Estimated by a model fitted to DFT

crystal; symmetry; system; theory; remark; result
SiC; P63mc; Sn migration by the vacancy mechanism, 4H, on Si's site, paired with a vacancy of Si, charge +2; ML-estimated DFT-r2SCAN; -; migration barrier 6.63 eV
zircon-type ZrSiO4; I41/amd, #141; O-vacancy-assisted migration of O-site C, doubly positive; ML-predicted DFT-r2SCAN; -; migration barrier 2.23 eV
diamond cubic Si; Fd-3m; Pd on Si's site next to interstitial Mn; ML-estimated DFT-HSE06; -; association energy (energy cost of separating the pair) for Pd_Si′ + Mn_i^• -> (Pd_Si–Mn_i)^× 1.46 eV
polar orthorhombic HfO2; Pca21, #29; B hopping between interstitial positions, triply negative; ML-DFT-HSE06; -; migration barrier 1.57 eV
ordered Hf0.5Zr0.5O2; Pc, #7; P–Ti defect pair (P_Hf–Ti_Hf), chemically ordered alloy; ML-estimated DFT-HSE06; shallow levels aren't counted; (4-/5-) transition level above the valence band 5.43 eV
MoS2; P63/mmc; Ni migration by the interstitial mechanism, bulk 2H, charge +2; ML-DFT-r2SCAN; -; migration barrier 1.09 eV
α-Al2O3; R-3c, #167; C–Te defect pair (C_Al–Te_O); ML-estimated DFT-HSE06; -; association energy (energy cost of separating the pair) for C_Al′′′ + Te_O^× + e⁻ -> (C_Al–Te_O)′′′′ 3.16 eV
β-Ga2O3; C2/m, #12; N hopping between interstitial positions, net charge 0; ML-estimated DFT-r2SCAN; -; migration barrier 1.22 eV